crystal & symmetry & functional & room-temperature resistivity [μΩ-cm] \\
\hline
Sn2Pd5 & C2/c & ML-r2SCAN & 20.1 \\
Ca2MgAu2 & Immm & ML-r2SCAN & 13.8 \\